Surrogate-model predictions

Cu3Al(001) deposited on Hf(10-10) / surrogate r2SCAN+rVV10 / work of separation: 3.53 J/m²